Machine-learning estimates, not calculations

We ran surrogate r²SCAN+rVV10 on KLaTe2(0001) on a CdTe(111)A substrate and found that its W_sep is 0.39 J m⁻².

When Ni3N(0001) on a Co2FeAl(111) substrate is calculated with surrogate r²SCAN+rVV10, the W_sep is 4.13 J m⁻².

When La(001) on La-ended La2SiO5(010) (X1 oxyorthosilicate structure) is calculated with surrogate r²SCAN+rVV10 (remark: this method failed a lab check: a work of adhesion's change between two substrates), the W_sep is 1.31 J m⁻².

We ran surrogate r²SCAN+rVV10 on Ti3AlN(110) on a Mn5Ge3(10-10) substrate and found that its W_sep is 3.76 J m⁻².

We ran surrogate r²SCAN+rVV10 on Nb3S4(11-20) on a PbTe(100) substrate (remark: this method failed a lab check: work of separation) and found that its W_sep is 0.35 J m⁻².

We ran surrogate r²SCAN+rVV10 on CuAl(11-2) on a CrSi2(10-10) substrate (remark: this method failed a lab check: work of separation) and found that its W_sep is 3.39 J m⁻².

We ran surrogate r²SCAN+rVV10 on LaRh(010) on a Mo2B(001) substrate and found that its W_sep is 3.01 J m⁻².

We ran surrogate r²SCAN+rVV10 on TiW(100) [bcc (100)] on a cubic HfO2(111) substrate (remark: this method failed a lab check: work of separation) and found that its W_sep is 2.18 J m⁻².

We ran surrogate r²SCAN+rVV10 on the scheelite-type CaMoO4(112)/Pt3Sn(111) interface (remark: this method failed a lab check: a work of adhesion's change between two substrates) and found that its W_sep is 0.66 J m⁻².

When Ir3Si(101) on an Ir(100) substrate is calculated with surrogate r²SCAN+rVV10, the W_sep is 5.27 J m⁻².

We ran surrogate r²SCAN+rVV10 on NdSe(100) on a Ru(10-11) substrate and found that its W_sep is 2.78 J m⁻².

We ran surrogate r²SCAN+rVV10 on Ni3C(10-14) on a V3Si(100) substrate and found that its W_sep is 4.63 J m⁻².

When TiAl3(001) on a CuInS2(101) substrate is calculated with surrogate r²SCAN+rVV10 (remark: this method failed a lab check: work of separation), the W_sep is 2.17 J m⁻².

When Nb5Ge3(110) on a HfSiS(001) substrate is calculated with surrogate r²SCAN+rVV10, the W_sep is 1.95 J m⁻².

We ran surrogate r²SCAN+rVV10 on Pt2Si(100) on an YB2(10-11) substrate and found that its W_sep is 2.95 J m⁻².

We ran surrogate r²SCAN+rVV10 on Ca(111) on an Ir(110) substrate and found that its W_sep is 3.79 J m⁻².

When P63/mmc Re(0001) on C2/c SrGa4O7(100) is calculated with surrogate r²SCAN+rVV10 (remark: this method failed a lab check: work of separation), the W_sep is 2.6 J m⁻².

When LaRu2(100) on a BaAu2P4(001) substrate is calculated with surrogate r²SCAN+rVV10 (remark: this method failed a lab check: work of separation), the W_sep is 2.93 J m⁻².

When Ta2C(01-11) on a SbI3(0001) substrate is calculated with surrogate r²SCAN+rVV10 (remark: this method failed a lab check: work of separation), the W_sep is 1.08 J m⁻².

We ran surrogate r²SCAN+rVV10 on Ag2GeO3(001) on a ZrSe3(001) substrate and found that its W_sep is 0.74 J m⁻².

When Pd7Se2(10-1) on a KLaO2(10-14) substrate is calculated with surrogate r²SCAN+rVV10 (remark: this method failed a lab check: work of separation), the W_sep is 1.04 J m⁻².

When NiGe(001) on a Pt2Si3(0001) substrate is calculated with surrogate r²SCAN+rVV10, the W_sep is 2.27 J m⁻².

We ran surrogate r²SCAN+rVV10 on P63/mmc Ti(0001) on C2/c SrAl4O7(100) (remark: this method failed a lab check: work of separation) and found that its W_sep is 1.64 J m⁻².

We ran surrogate r²SCAN+rVV10 on GdSb(100) on a TiS3(10-1) substrate (remark: this method failed a lab check: work of separation) and found that its W_sep is 1.34 J m⁻².

We ran surrogate r²SCAN+rVV10 on I-4 Ti3Ge(110) on Pbcn Mo2C(010) and found that its W_sep is 5.29 J m⁻².

We ran surrogate r²SCAN+rVV10 on ScGe(001) on a LaBO3(101) substrate (remark: this method failed a lab check: work of separation) and found that its W_sep is 1.13 J m⁻².

When the MnP-type PtSi(011)/Pt(001) interface is calculated with surrogate r²SCAN+rVV10 (remark: this method has passed no lab check, and failed one on pairs that react), the W_sep is 4.04 J m⁻².

When PdSb2(111) on an YMg(111) substrate is calculated with surrogate r²SCAN+rVV10, the W_sep is 3.2 J m⁻².

We ran surrogate r²SCAN+rVV10 on the TiO2-terminated cubic perovskite-type SrTiO3(001)/Sc(0001) interface (remark: this method failed a lab check: a work of adhesion's change between two substrates) and found that its W_sep is 2.87 J m⁻².

When ZnGa2O4(100) on a SrS2(112) substrate is calculated with surrogate r²SCAN+rVV10, the W_sep is 1.55 J m⁻².

When Pm-3m SrHg(110) on P63/mmc Pm(0001) is calculated with surrogate r²SCAN+rVV10, the W_sep is 1.56 J m⁻².

We ran surrogate r²SCAN+rVV10 on InTe(100) on an As2Te3(201) substrate (remark: this method failed a lab check: work of separation) and found that its W_sep is 0.3 J m⁻².